These calculated values have been blurred a little, so none is exact

- diamond cubic Si, Pt in place of one Si atom paired with a H interstitial: approximate HSE06 equilibrium binding energy at the conduction band's bottom 1.53 eV
- monoclinic ZrO2 (P21/c), nearest-neighbour configuration of an extra O atom between lattice sites and the H interstitial: approximate HSE06 binding energy associated with H_i(+1) + O_i(0) → H_i–O_i(+1) 0.51 eV